Machine-learning estimates, not calculations

4H-SiC, P occupying one C site in the first coordination shell of the As-on-C substitution by ML-HSE06 -> binding energy with pair and constituents neutral -0.5 eV
monoclinic HfO2 [P21/c], lithium atom occupying a hafnium site next to a nickel interstitial by surrogate HSE06 (remark: shallow levels aren't counted) -> transition level below conduction band (-2/-3) 1.47 eV
HfZrO4 [Pc], 1NN complex of the Hf vacancy with one Sb atom in place of a host Hf atom, an ordered alloy by ML-predicted HSE06 -> binding energy (Fermi level at mid-gap) 0.97 eV
orthorhombic Si2N2O, single Cd atom replacing Si directly beside the C_N substitutional defect by estimated HSE06 (remark: shallow levels aren't counted) -> ε(0/-1) referenced to the valence band edge 1.53 eV